Predictions of a model fitted to DFT for materials that may not exist (not simulated directly)

## Ba2Br3F13 (space group P-1), (100) surface
ML-r2SCAN results
ionization potential: 7.74 eV